ML-r²SCAN+rVV10 predicts that melt-quenched amorphous indium tin zinc oxide (Sn/(In+Sn+Zn) = 0.15, Zn/(In+Sn+Zn) = 0.08) (remark: a learned potential made the glass) has a formation energy E_f of -1.76 eV atom⁻¹.
ML-r²SCAN+rVV10 gives melt-quenched amorphous Sn₀.₆₂Zn₀.₂Hf₀.₁₂Ge₀.₀₆O₁.₈ (remark: a learned potential made the glass) a formation energy E_f of -1.97 eV atom⁻¹.
ML-r²SCAN+rVV10 predicts that melt-quenched amorphous Te₀.₆₃Se₀.₃₃Hf₀.₀₄ (remark: a learned potential made the glass) has a formation energy E_f of 0.01 eV atom⁻¹.
ML-r²SCAN+rVV10 gives melt-quenched amorphous La₀.₄₈Si₀.₃₅B₀.₁₇O₁.₆₇ (remark: a learned potential made the glass) a formation energy E_f of -3.36 eV atom⁻¹.
ML-r²SCAN gives a-Co₀.₇₈Hf₀.₁₄W₀.₀₈ (remark: a learned potential made the glass) a formation energy E_f of 0.06 eV atom⁻¹.
ML-r²SCAN+rVV10 gives melt-quenched amorphous Hf₀.₆₆Ta₀.₂N₀.₁₄ (density 2.024 g/cm³) (remark: a learned potential made the glass) a formation energy E_f of -0.30 eV atom⁻¹.
ML-r²SCAN+rVV10 predicts that melt-quenched amorphous Ga₀.₅₁Sr₀.₂₅Al₀.₁₆Zr₀.₀₈O₁.₄₂ (remark: a learned potential made the glass) has a formation energy E_f of -2.66 eV atom⁻¹.
ML-r²SCAN+rVV10 predicts that amorphous Zr16Al6Se37S41 (remark: a learned potential made the glass) has a formation energy E_f of -0.68 eV atom⁻¹.
ML-r²SCAN+rVV10 gives amorphous Cr45Mg40W15 oxide (remark: a learned potential made the glass) a formation energy E_f of -2.47 eV atom⁻¹.
ML-r²SCAN+rVV10 gives melt-quenched amorphous Si₀.₅₄La₀.₄₆O₁.₇₇ (remark: a learned potential made the glass) a formation energy E_f of -3.40 eV atom⁻¹.
ML-r²SCAN+rVV10 predicts that melt-quenched amorphous Te₀.₄₅Ge₀.₃₉Se₀.₁₆ (remark: a learned potential made the glass) has a formation energy E_f of 0.00 eV atom⁻¹.
ML-r²SCAN+rVV10 predicts that amorphous Al48La33Ti19 oxide (remark: a learned potential made the glass) has a formation energy E_f of -3.46 eV atom⁻¹.
ML-r²SCAN+rVV10 gives melt-quenched amorphous Hf₀.₇₃Al₀.₁₆Ge₀.₁₁O₁.₉₂ (remark: a learned potential made the glass) a formation energy E_f of -3.43 eV atom⁻¹.
ML-r²SCAN+rVV10 gives amorphous Zr57B27La16 oxide (remark: a learned potential made the glass) a formation energy E_f of -3.44 eV atom⁻¹.
ML-r²SCAN predicts that a-Mo₀.₅₆Fe₀.₂₄Hf₀.₂ (remark: a learned potential made the glass) has a formation energy E_f of 0.22 eV atom⁻¹.
ML-r²SCAN+rVV10 gives a-Si–B–Na–O (19 at.% Si, 14.4 at.% B, 4.6 at.% Na and 62 at.% O) (remark: a learned potential made the glass) a formation energy E_f of -2.76 eV atom⁻¹.
ML-r²SCAN+rVV10 gives melt-quenched amorphous Nb₀.₈Sc₀.₁₁Zr₀.₀₉Ox (remark: a learned potential made the glass) a formation energy E_f of -3.01 eV atom⁻¹.
ML-r²SCAN+rVV10 predicts that melt-quenched amorphous zirconium titanium silicon oxynitride (Zr₀.₈₂Ti₀.₁₂Si₀.₀₆O₁.₅₃N₀.₃₁₃) (remark: a learned potential made the glass) has a formation energy E_f of -3.23 eV atom⁻¹.
ML-r²SCAN+rVV10 predicts that melt-quenched amorphous BNH (atomic ratio B:N:H = 70:5:25, density 1.470 g/cm³) (remark: a learned potential made the glass) has a formation energy E_f of 0.05 eV atom⁻¹.
ML-r²SCAN+rVV10 gives melt-quenched amorphous Zn₀.₆₅Ga₀.₁₃Sn₀.₁₂In₀.₁O₁.₂₄ (remark: a learned potential made the glass) a formation energy E_f of -1.68 eV atom⁻¹.
ML-r²SCAN+rVV10 predicts that melt-quenched amorphous Zn₀.₄₁W₀.₃₈Bi₀.₂₁O₁.₈₆ (remark: a learned potential made the glass) has a formation energy E_f of -1.92 eV atom⁻¹.
ML-r²SCAN+rVV10 gives a-SiC:H (63 at.% Si, 21 at.% C and 16 at.% H, mass density 2.222 g cm⁻³) (remark: a learned potential made the glass) a formation energy E_f of 0.21 eV atom⁻¹.
ML-r²SCAN predicts that a-Ta₀.₇₂Zr₀.₂₈ (remark: a learned potential made the glass) has a formation energy E_f of 0.19 eV atom⁻¹.
ML-r²SCAN+rVV10 gives melt-quenched amorphous Si₀.₇₁La₀.₁₈Sr₀.₁₁O₁.₈ (remark: a learned potential made the glass) a formation energy E_f of -3.19 eV atom⁻¹.
ML-r²SCAN gives amorphous Zr58Ge20Al14Cr8 (remark: a learned potential made the glass) a formation energy E_f of -0.35 eV atom⁻¹.
ML-r²SCAN+rVV10 gives amorphous Al74Ta23Nb3 oxide (remark: a learned potential made the glass) a formation energy E_f of -3.15 eV atom⁻¹.
ML-r²SCAN+rVV10 predicts that melt-quenched amorphous Te₀.₄₂Si₀.₂₆Ge₀.₁₆Sb₀.₁₆ (remark: a learned potential made the glass) has a formation energy E_f of 0.08 eV atom⁻¹.
ML-r²SCAN+rVV10 gives melt-quenched amorphous Se₀.₄₅S₀.₄₄Ga₀.₁₁ (remark: a learned potential made the glass) a formation energy E_f of -0.07 eV atom⁻¹.
ML-r²SCAN+rVV10 gives melt-quenched amorphous aluminum zinc oxynitride (Al₀.₅₄Zn₀.₄₆O₀.₆₆₂N₀.₄₀₆) (remark: a learned potential made the glass) a formation energy E_f of -1.87 eV atom⁻¹.
ML-r²SCAN+rVV10 predicts that melt-quenched amorphous Te₀.₄₄S₀.₃₆Ta₀.₁₁Ge₀.₀₉ (remark: a learned potential made the glass) has a formation energy E_f of -0.23 eV atom⁻¹.
ML-r²SCAN+rVV10 predicts that melt-quenched amorphous Se₀.₄₅Te₀.₃Sb₀.₁₅Ge₀.₁ (remark: a learned potential made the glass) has a formation energy E_f of -0.07 eV atom⁻¹.
ML-r²SCAN gives amorphous Co71Zr16B13 (remark: a learned potential made the glass) a formation energy E_f of -0.06 eV atom⁻¹.